Surrogate-model predictions for real and hypothetical materials:

| formula | space group | case | functional | remark | result |
|---|---|---|---|---|---|
| Y2Cd2Ga4Te2Se9 | P4/mmm | (110) surface | ML-r2SCAN meta-GGA | - | ionization energy 5.61 eV |
| GaAs0.375Sb0.625–Al0.9375Ga0.0625P heterointerface on a (001) InP substrate | - | - | ML-HSE06 with spin–orbit coupling | this method failed a lab check | VBO (GaAs0.375Sb0.625 − Al0.9375Ga0.0625P) 1.14 eV |
| NiMoO4 | P2_1/c | - | ML-HSE06 hybrid DFT | - | ε∞ 3.88 |
| Ba9Ge3N10 | P6_3/m | (11-21) surface plane, from the bulk band edges | ML-HSE06 hybrid DFT | - | ionization energy 2.35 eV |
| FeCu7O12 | Im-3 | - | ML-HSE06 hybrid DFT | - | predicted E_gap 1.39 eV |
| Al(111)/single-layer MoSSe (S side down) junction | - | - | ML-r2SCAN+rVV10 with HSE06 band edges | this method failed a lab check | n-type SBH 0.28 eV |
| Hf6HgTe2 | P-62m | (11-21) surface | ML-BEEF-vdW, on RPBE's structures | - | ΔE_ads of H* (DFT, BEEF-vdW) -1.09 eV |
| RbTl(SH)2 | I4/m | - | ML-r2SCAN meta-GGA | - | ΔEf -0.60 eV/atom |
| Pd | Fm-3m | dilute W impurity | ML-r2SCAN meta-GGA | - | enthalpy of solution from the pure element -0.84 eV |
| KFrReF6 | P2_1/c | - | ML-r2SCAN meta-GGA | - | electron effective mass 29 m0 |
| AgNbO2(SeO4)·H2O | P21/c | (100) surface | ML-r2SCAN meta-GGA | - | ionization energy 6.37 eV |
| orthorhombic Ag3PSe4(010)/tetragonal MgF2(100) interface | - | - | ML-r2SCAN+rVV10 with HSE06 band edges | - | VBO (Ag3PSe4 − MgF2) 5.61 eV |